{"compound": "Ho3 O7 Re1", "space_group": "No. 63", "system": "oxygen vacancy diffusion, path: the easiest", "method": "ML-r2SCAN on a learned potential's paths", "migration barrier [eV]": 0.7}
{"compound": "Al2 Ge2 S7", "space_group": "No. 44", "method": "ML-HSE06", "predicted band-gap energy [eV]": 2.5}
{"compound": "non-crystalline Sb-Se-As (36 at.% Se and 18 at.% As, balance Sb)", "method": "ML-r2SCAN+rVV10", "remark": "a learned potential made the glass", "energy of formation ΔEf [eV per atom]": 0.0}
{"compound": "Ag2 O25 Zr12", "space_group": "No. 1", "method": "ML-HSE06", "remark": "without LO-TO splitting", "highest phonon wavenumber at q = 0 (without LO–TO splitting) [cm-1]": 793}
{"compound": "Mg3(PO4)2", "space_group": "Amm2", "method": "ML-r2SCAN", "formation energy [eV per atom]": -2.8}
{"compound": "C24H18N6O2", "space_group": "No. 2", "system": "oxygen vacancy diffusion, ion charge: -2, path: the easiest", "method": "ML-r2SCAN on a learned potential's paths", "migration barrier [eV]": 1.2}
{"compound": "CuZr2O5", "space_group": "Cc", "system": "temperature: 300", "method": "ML-r2SCAN", "average lattice thermal conductivity κL at 300 K without isotope scattering (Boltzmann transport equation, r2SCAN) [W/m·K]": 4}
{"compound": "Cs2 H6 Pt1", "space_group": "No. 225", "method": "ML-r2SCAN", "formation energy [eV per atom]": -0.4}
{"compound": "cubic LaN(100) on rhombohedral NaInS2(10-14)", "method": "ML-r2SCAN+rVV10", "remark": "this method failed a lab check", "W_sep [J/m^2]": 0.9}
{"compound": "Mo3Te4", "space_group": "R-3", "method": "ML-r2SCAN", "average linear thermal expansivity at T = 300 K [ppm/°C]": 10}
{"compound": "Hf1 Mg1 Rh4 Sc2", "space_group": "No. 166", "method": "ML-r2SCAN", "formation energy [eV per atom]": -1.0}
{"compound": "As29 Ca3 Cs15 Mg21 Si8", "space_group": "No. 72", "method": "ML-r2SCAN", "G [GPa]": 19}